ML estimates for materials that may not exist

Calculations on the (001) face of HfTiW4Au2 (Pmma) with an ML model of the study of adsorption in HSE06 (starting from r2SCAN's structures) yield a HSE06 ΔE_ads(H) of -0.08 eV.

With ML-RPBE, we obtain for the (10-17) face of KGd2H2S2 (R-3m) a H adsorption energy (RPBE) of -0.27 eV.

Calculations on the (111) surface of LiMg (Fd-3m) with ML-r²SCAN yield an Ead of H using r²SCAN of -0.39 eV.

With ML-RPBE, we obtain for the (010) face of Pd5B (C2/m) an OH adsorption energy (RPBE) of 0.18 eV.

With ML-r²SCAN, we obtain for the (11-21) face of Y4AgTe (P-6) an Ead of H using r²SCAN of -1.24 eV.

Calculations on the (114) face of NaIn3Sb2Te2 (P-4m2) with an ML model of the study of adsorption in HSE06+D4 (starting from r2SCAN+rVV10's structures) yield an O adsorption energy (HSE06+D4) of 1.07 eV.

Calculations on the (110) face of Ta4Nb3Pd (P4/mmm) with an ML model of the study of adsorption in HSE06 (starting from r2SCAN's structures) yield a CO adsorption energy (HSE06) of -3.15 eV.

With an ML model of the study of adsorption in HSE06+D4 (starting from r2SCAN's structures), we obtain for the (130) face of Ta3LuC (Cmcm) a H adsorption energy (HSE06+D4) of -1.48 eV.

Calculations on the (110) surface of Pd3Sn2P (Cmc21) with ML-r²SCAN yield an Ead of H using r²SCAN of -0.23 eV.

Calculations on the (100) surface of Ba6PbGeO2 (Fm-3m) with an ML model of the study of adsorption in HSE06 (starting from r2SCAN's structures) yield a HSE06 ΔE_ads(H) of -0.59 eV.

Calculations on the (111) surface of Ni (Fm-3m) with ML-RPBE yield a CO adsorption energy (RPBE) of -1.44 eV.

With ML-r²SCAN, we obtain for the (001) surface of Cs3VMo2(SO4)6 (P-1) a r²SCAN adsorption energy of NO of 1.07 eV.

With an ML model of the study of adsorption in HSE06 (starting from r2SCAN's structures), we obtain for the (100) face of Sr3Fe2O6 (I4/mmm) a NH3 adsorption energy (HSE06) of -0.96 eV.

Calculations on the (20-3) face of Cr2FePd8 (C2/m) with ML-r²SCAN yield a r²SCAN adsorption energy of H2O of -0.63 eV.

Calculations on the (102) face of ScTiSi4 (Amm2) with an ML model of the study of adsorption in HSE06+D4 (starting from r2SCAN's structures) yield a H adsorption energy (HSE06+D4) of -0.73 eV.

With an ML model of the study of adsorption in HSE06+D4 (starting from r2SCAN+rVV10's structures), we obtain for the (100) surface of Ca5N3 (C2/m) a H adsorption energy (HSE06+D4) of -1.45 eV.

With ML-RPBE, we obtain for the (20-1) face of Mg4CaO5 (C2/m) a C adsorption energy (RPBE) of 4.80 eV.

With ML-BEEF-vdW, on RPBE's structures, we obtain for the (10-1) surface of Ba4Sr2Au (C2/m) a ΔE_ads of Cl* (DFT, BEEF-vdW) of -3.03 eV.

With ML-r²SCAN, we obtain for the (001) face of Fe5IrPt2 (I4/mmm) a r²SCAN adsorption energy of NH3 of -0.88 eV.

Calculations on the (131) surface of LiNi4YO6 (C2/m) with ML-RPBE yield a H adsorption energy (RPBE) of 0.29 eV.

Calculations on the (112) face of WCoRuIr (Pmmm) with ML-RPBE yield a N adsorption energy (RPBE) of -0.87 eV.

With ML-RPBE, we obtain for the (001) face of CrIr2Ag (P4/mmm) an OH adsorption energy (RPBE) of 0.50 eV.

Calculations on the (112) face of ordered Mo0.25W0.75 (Immm) with ML-BEEF-vdW, on RPBE's structures yield a ΔE_ads of H* (DFT, BEEF-vdW) of -0.63 eV.

Calculations on the (20-1) surface of FeTi5 (C2/m) with ML-RPBE yield an O adsorption energy (RPBE) of -3.01 eV.

Calculations on the (101) surface of Mg4HfPt15 (P4/mmm) with an ML model of the study of adsorption in HSE06 (starting from r2SCAN's structures) yield a HSE06 ΔE_ads(F) of -0.77 eV.

With an ML model of the study of adsorption in HSE06+D4 (starting from r2SCAN's structures), we obtain for the (01-1) face of Ti4Ni5Os15 (P1) a S adsorption energy (HSE06+D4) of -3.06 eV.

With ML-r²SCAN, we obtain for the (11-20) face of In2Fe3Al (P63/mmc) an Ead of Cl using r²SCAN of -1.67 eV.

With ML-RPBE, we obtain for the (101) face of ScCuGe (Pnma) a H adsorption energy (RPBE) of -0.61 eV.

With ML-RPBE, we obtain for the (10-10) face of Ti6AuAs2 (P-62m) a CH3 adsorption energy (RPBE) of -0.33 eV.

Calculations on the (210) surface of Fe6Pd2N (Fm-3m) with ML-RPBE yield a N adsorption energy (RPBE) of -0.46 eV.

Calculations on the (010) face of TiTe2Pd2 (Cmmm) with ML-RPBE yield a S adsorption energy (RPBE) of 0.53 eV.

With an ML model of the study of adsorption in HSE06+D4 (starting from r2SCAN+rVV10's structures), we obtain for the (110) surface of Ba2La2O5 (Cmce) a H adsorption energy (HSE06+D4) of 0.16 eV.